silicon(001) covered by NbGa3, with Be segregated at the interface by ML-r²SCAN with HSE06 band edges (remark: this method failed a lab check) → E_c − E_F at the interface 0.45 eV
AlGaSb2(001) covered by FeNi3 by ML-r²SCAN with HSE06 band edges (remark: this method failed a lab check) → E_c − E_F at the interface 0.51 eV